Estimates, from a fitted model

For each compound: ML-estimated band gap [eV]; ML-estimated thermal conductivity [W/(m K)]
ZnCuSe2O8: 3.0 2.63
EuErCuTe1.5S1.5: 1.4 1.09
CsCaH2.3Cl0.7: 4.8 1.62
K2BaGeS4: 3.8 1.24
potassium indium silver oxide K2In3AgO6: 2.8 3.52
RbAg2AsS4 (I-42m): 2.4 0.53
Rb6Se4Zn: 2.7 0.85
CaBiIO2: 3.2 1.34
Nd6Zn2GaAgTe13: 1.0 0.69
potassium terbium telluride KTbTe2: 2.2 1.85
Ag2InAlTe3.95Se0.05: 1.5 0.87
Ta2Pd0.2Sn0.8S6: 0.8 1.91
K3Gd3Te2W6O28: 3.9 1.79
Sr2Cu2RhF12: 2.4 1.28
CdH4C3OBrN3 (P2_1/c): 4.1 1.12
ZnCd3(SeCl2)2: 2.8 0.91
calcium chromium nitride Ca3CrN4: 1.7 4.97
cesium erbium magnesium selenide CsErMgSe3: 2.9 1.04
barium calcium lanthanum sulfide Ba0.6Ca0.4La2S4: 2.7 1.07
Er2(SeO4)3: 4.9 2.80
cadmium zinc bismuth selenide Cd0.7738Zn0.1934Bi0.0416Se0.9912: 1.7 2.20
silver gallium indium sulfide AgGa0.95In0.05S2: 2.6 1.12
Na3BAs2: 1.9 2.24
S0.97Se0.03: 2.6 1.60